Estimates, from a fitted model

For each compound: ML-estimated polycrystalline Poisson's ratio; ML-estimated enthalpy of formation [eV per atom]; ML-estimated bulk modulus B [GPa]
Ge3As2, 0.20 -0.05 49.7
Pb0.95In0.05, 0.40 -0.01 40.8
TlIn7Te11, 0.27 -0.42 22.9
CaMn0.24Fe1.76As2, 0.31 -0.61 62
La1.84Ce0.16C3.025, 0.29 -0.35 91
C5N2, 0.26 0.27 27.2
GeN (Fm-3m), 0.22 0.04 155
NaPd2, 0.33 -0.19 103